| compound | functional | interface energy [J/m²] |
|---|---|---|
| SrVO$_3$/6H-SiC (000$\bar{1}$) interface | ML-DFT (r2SCAN) | -1.83 |
| ScAu/Ge (001) interface | ML-DFT (r2SCAN) | 0.16 |
| Ni$_3$Sn$_4$/BP (001) interface | ML-DFT (r2SCAN) | 1.15 |
| CoIn$_2$/GaN (10$\bar{1}$0) interface | ML-DFT (r2SCAN) | 1.41 |